# Learned estimates of DFT results for possibly hypothetical materials (not simulated directly)

Q: What does ML-r2SCAN give for paired Cs-on-Ba and Ba-on-Cs antisites in Cs20BaSr3 in Fdd2, #43 (charge: 0)?
A: The energy cost of swapping two nearby atoms is -0.13 eV.

Q: What does ML-r²SCAN+rVV10 give for non-crystalline titanium boron zirconium oxide (Ti0.54B0.26Zr0.2O1.87) (remark: a learned potential made the glass)?
A: The density ρ is 3.86 g/cm^3.

Task: estimate the ML-r2SCAN result for ScPtCu2 in I4/mmm.
Answer: bulk modulus K 153 GPa

Q: What does ML-r²SCAN with hybrid band edges give for Ti0.9Y0.1O1.95 deposited on GaN (remark: a learned potential made the glass; this method failed a lab check)?
A: The electron tunneling barrier is 0.66 eV.

Task: estimate the ML-PBEsol+U result for Sr3CuSb2O9 in Fmmm (remark: without LO-TO splitting).
Answer: highest-frequency Γ mode without LO–TO splitting 758 cm⁻¹

Task: estimate the ML-r2SCAN result for Ni6CdZnB4 in Cm, #8.
Answer: plasma frequency 3.27 eV

Task: estimate the ML-r²SCAN+rVV10 result for Zn4SeS3 in R3m.
Answer: effective mass of holes 0.77 mₑ

Q: What does ML-r²SCAN+rVV10 give for SbI3 (2L) (remark: this method failed a lab check)?
A: The work of adhesion (W_ad) is 0.192 J m-2.

Task: estimate the ML-r2SCAN result for Sr3Fe/HfO2 (remark: a learned potential made the glass; this method failed a lab check).
Answer: gate electrode EWF 3.24 eV

Task: estimate the ML-r²SCAN+rVV10 with HSE06 band edges result for SrIn2O4 (001) (Pnma)/CuInSe2 (101) (I-42d), coincidence cell 2.
Answer: VBO (film − the substrate) -2.19 eV

Q: What does ML-HSE06 give for C12H10O4PbS2 in C2/c?
A: The predicted energy band gap is 3.03 eV.

Q: What does ML-r²SCAN+rVV10 with HSE06 band edges give for NaCl (100) (Fm-3m)/SrIn2P2 (0001) (P6_3/mmc)?
A: The VBO (film − the substrate) is -4.29 eV.

Q: What does ML-r²SCAN+U give for Hg2FeV3O11 in P-1, #2?
A: The shear modulus μ is 27.7 GPa.

Q: What does ML-r2SCAN give for CdTlAs in Pnma, #62 (remark: without LO-TO splitting)?
A: The highest-frequency Γ mode without LO–TO splitting is 174 cm⁻¹.

Q: What does ML-r2SCAN give for RbBaZr4CrSe2S4 in P-42m, #111?
A: The intrinsic resistivity at 300 K is 65 μΩ cm.

Q: What does ML-r²SCAN+U give for Na6BiNb5F36 in P1, #1?
A: The ΔE_f is -3.15 eV per atom.

Task: estimate the ML-r²SCAN+rVV10 with HSE06 band edges result for B on Te's site in Mg2CdZn2Te5 in I-4m2 (in the growth that favours it most) (remark: further charges may be stable).
Answer: energy of defect formation with the Fermi level at the gap centre 2.82 eV

Q: What does ML-r2SCAN give for Ba5RhIn in C2/c, #15?
A: The predicted energy band gap is 0.00 eV.

Q: What does ML-r2SCAN give for Rb6NaYZr2As6 in Pm-3m, #221 (at 300 K)?
A: The κ_L (isotopically pure) is 0.61 W/(m K).

Q: What does ML-r²SCAN+rVV10 with HSE06 band edges give for SrF2 (110) (Fm-3m)/SrSnO3 (110) (Pm-3m), coincidence cell 2?
A: The VBO (film − the substrate) is -2.69 eV.

Task: estimate the ML-r2SCAN result for the (1 0 1) PdPt surface in P4/mmm, #123.
Answer: workfunction 5.39 eV

Task: estimate the ML-r²SCAN+rVV10 result for non-crystalline Se-Si-Ag (43 at.% Si and 4 at.% Ag, balance Se) (remark: a learned potential made the glass).
Answer: energy of formation -0.21 eV per atom

Q: What does ML-r2SCAN give for CaNb6Te4S4 in P-3, #147?
A: The plasma frequency is 1.88 eV.

Q: What does ML-r²SCAN+rVV10 give for 85.1SiO2·14.9Ga2O3 glass (remark: a learned potential made the glass)?
A: The energy of formation is -2.70 eV per atom.

Q: What does ML-r2SCAN give for NaLiTa2O4 in P-3m1?
A: The shear modulus μ is 117 GPa.

Task: estimate the ML model of a dielectric-dependent hybrid with spin–orbit coupling result for La0.5Bi0.5LuO3/K0.5Na0.5NbO3 on Sr0.5Pb0.5Zr0.5Sn0.5O3(001) (remark: this method failed a lab check).
Answer: VBO (first layer − the second layer) 0.63 eV

Q: What does ML-r²SCANh give for CuW3O7 in R3, #146?
A: The static relative permittivity is 18.6.

Task: estimate the ML-r2SCAN result for SrMg9Pd4 in R3c.
Answer: predicted energy band gap 0.00 eV

Q: What does ML-HSE06 with spin–orbit coupling give for ZnBeS2 in Cm, #8?
A: The effective mass of holes is 0.70 mₑ.

Task: estimate the ML-r2SCAN result for Ce12Zr5V3NiO38 in P2_1, #4.
Answer: ΔE_f -3.51 eV per atom

Task: estimate the ML-r²SCAN+rVV10 result for NaAs4O6At in Immm, #71.
Answer: shear modulus μ 18.6 GPa

Task: estimate the ML-r²SCAN+rVV10 result for Cd4TeSeS2 in I-42m.
Answer: shear modulus μ 14.8 GPa